# Learned estimates of DFT results for real and hypothetical materials

ML-r2SCAN with HSE06 band edges run on SiGe(100)/YIn interface (remark: this method failed a lab check) finished: p-SBH = 0.69 eV
ML-r2SCAN run on Cr₂NiIr₆ in Fmmm, No. 69 finished: cohesive energy = 6.17 eV atom⁻¹
ML-r2SCAN run on NdBe₂Hg₃Ge₃ in Pm3̄m, No. 221 finished: vibrational free energy at 200 K = -7.5 meV atom⁻¹
ML-DD-r2SCANH with spin-orbit coupling run on NaYZr2S6 in P-31m finished: difference between the lowest direct and fundamental band gaps (E_dir − Eg) in DD-r2SCANH = 0.638 eV
ML-r2SCAN run on Ce3VCo2Si4Ge2 in I4/mmm finished: small-sphere absorption in water over the 400–700 nm range = 14.3 μm²/μm³
ML-r2SCAN and r2SCAN+rVV10 run on GaSnAsSe in P3m1, No. 156 finished: maximum polar-mode LO frequency ωLO = 264 1/cm
ML-r2SCAN+U run on Cu₂SeF₈ in I4̄2m, No. 121 finished: m* of holes parallel to the (001) plane = 3.4 m_e
ML-r2SCAN run on La₁₆Zn₃In₄Ni₉ in P4/mmm, No. 123 finished: imaginary permittivity ε″ at 633 nm = 19.8
ML-r2SCAN run on CaNbIr₂ in P4/mmm, No. 123 finished: interband part of Im ε(ω) at a photon energy of 3 eV = 18.6
ML-r2SCAN run on Sr₂MgIn₇ in P4̄m2, No. 115 finished: average elastic wave velocity vm = 1.93 km/s
ML-r2SCAN run on SrFr2O4 in I41/a finished: Debye temp. (from avg. phonon frequency) = 407 K
ML-r2SCAN run on Rh2Al9 in P21/c finished: vibrational free energy at 298 K = 7 meV atom⁻¹
ML-r2SCAN run on SrScS₁₀ in Pmmm, No. 47 finished: smallest principal plasma frequency = 0.40 eV
ML-r2SCAN+U+rVV10 shifted to the HSE06 gap run on NaVInBr₄ in P2₁/m, No. 11 finished: static index of refraction (electronic only) = 1.97
ML-r2SCAN+U shifted to the HSE06 gap run on ScAsO₂Cl₂ in P6̄m2, No. 187 finished: photovoltaic efficiency limit of a 0.5 μm film from direct optical transitions = 0.0 %
ML-r2SCAN+rVV10 run on Ba₄Te₃S in P2/c, No. 13 finished: predicted rate of change of the minimum vertical gap with the natural logarithm of volume = 2.24 eV